Machine-learning estimates, not calculations

indium gallium zinc oxide (InGaZnO4) [P2/m, no. 10], v(Zn)-O(i), ordered alloy; ML-HSE06 (remark: shallow levels aren't counted); (+2/+1) defect level above the top of the valence band 0.74 eV
aluminum nitride (AlN), As(N)-Na(Al); ML-predicted HSE06 (remark: shallow levels aren't counted); (-1/-2) defect level above the top of the valence band 3.05 eV
monoclinic HfO2, As(Hf)-Y(Hf); ML-estimated HSE06 (remark: shallow levels aren't counted); (-2/-4) defect level above the top of the valence band 5.07 eV
cubic Sc2O3 [Ia-3], I on O's site next to a vacancy of O; ML-estimated HSE06 (remark: shallow levels aren't counted); (+2/+1) defect level above the top of the valence band 3.88 eV
HfZrO4 [Pc], I on O's site next to N on O's site, an ordered alloy; estimated HSE06 (remark: shallow levels aren't counted); (+2/0) defect level above the top of the valence band 2.1 eV
rhombohedral perovskite AlLaO3, Ga(La)-Ti(Al); surrogate HSE06 (remark: shallow levels aren't counted); (0/-2) defect level above the top of the valence band 4.51 eV
rutile (O2Ti), Cu(i)-H(i); ML-estimated HSE06 (remark: shallow levels aren't counted); (+4/+3) defect level above the top of the valence band 0.26 eV
cubic Y2O3 [Ia-3], In on Y's site next to Mg on Y's site; surrogate HSE06 (remark: shallow levels aren't counted); (+1/0) defect level above the top of the valence band 0.91 eV
beta-Si3N4 [P63/m], Lu on Si's site next to Mg on Si's site; ML-estimated HSE06 (remark: shallow levels aren't counted); (-2/-3) defect level above the top of the valence band 2.55 eV
diamond (C), S(C)-Sr(C); ML-predicted HSE06 (remark: shallow levels aren't counted); (+1/0) defect level above the top of the valence band 1.72 eV
copper oxide (Cu2O) [Pn-3m, no. 224], Si(Cu)-Si(Cu); surrogate HSE06 (remark: shallow levels aren't counted); (+1/0) defect level above the top of the valence band 0.99 eV
zinc oxide (ZnO), Re(Zn)-Y(Zn); ML-predicted HSE06 (remark: shallow levels aren't counted); (+2/+1) defect level above the top of the valence band 2.37 eV